* O27Pb16Sr8 [Aea2, No. 41]: ML-r2SCAN valence-band hole effective mass 1.91 m₀
* monolayer ZrSe2 on Bi(0001): ML-r2SCAN+rVV10 unrelaxed separation energy per unit area 0.33 J m⁻²
* Al2Ba2Li2P6Sr3 [C2/m, No. 12]: ML-TASK estimated band-gap energy 1.84 eV
* Al2BaO8Ru2 [P-3, No. 147], (0001)-oriented surface, from the bulk band edges: ML-HSE06 ionisation energy 4.79 eV
* Pb6Cu2S7 [R-3]: ML-r2SCAN and r2SCAN+rVV10 static relative permittivity 97
* interface between Zn(0001) and Zr-terminated SrZrO3(010): ML-r2SCAN+rVV10 with HSE06 band edges n-type Schottky barrier 1.88 eV
* LiPrMgTe3 [Cmcm]: ML-r2SCAN+rVV10 CBM effective mass 0.50 m₀
* monolayer WSSe (Se side down) on PtTe2: ML-r2SCAN+rVV10 with HSE06 band edges (remark: this method failed a lab check) n-type Schottky barrier 1.04 eV
* β-Ga2O3/β-Al1.25In0.5Ga0.25O3 heterojunction grown on β-Al1.25In0.5Ga0.25O3(001): an ML model of a dielectric-dependent hybrid+SOC (remark: this method failed a lab check) valence-band edge of β-Ga2O3 above that of β-Al1.25In0.5Ga0.25O3 0.15 eV
* amorphous (Al2O3)0.289(HfO2)0.519(B2O3)0.193: ML-r2SCAN+rVV10 (remark: a learned potential made the glass) Young's modulus 126 GPa
* Tm2S3 (thulium(III) sulfide) [R-3c, No. 167]: ML-r2SCAN CBM effective mass 1.01 m₀
* TiSe/Si(001) Schottky junction, with C segregation: ML-r2SCAN interfacial energy σ 1.22 J m⁻²